ML-r²SCAN+rVV10 gives a-Al₂O₃-B₂O₃-ZrO₂-WO₃ (molar ratio 19:17:32.7:31.3) (remark: a learned potential made the glass) a gravimetric density of 4.43 g/cc. ML-r²SCAN+rVV10 predicts that a-Al₂O₃-Ta₂O₅ (molar ratio 80:20) (remark: a learned potential made the glass) has a gravimetric density of 4.62 g/cc. ML-r²SCAN+rVV10 gives a-In₂O₃-HfO₂-SiO₂ (molar ratio 36.1:44.9:19) (remark: a learned potential made the glass) a gravimetric density of 7.12 g/cc. ML-r2SCAN meta-GGA predicts that amorphous Fe55B39Si6 (remark: a learned potential made the glass) has a gravimetric density of 6.66 g/cc.